Approximate values from a learned model for materials that may not exist (not calculations)

Compound & Space group & Theory & Average volume per atom [Å³ per atom] \\
\hline
Au2Cu3Ga4PbTe12 & P4/nmm, #129 & ML-r²SCAN+rVV10 & 28.5 \\
AlCo4KO8 & F-43m, #216 & ML-r²SCAN+U & 10.00 \\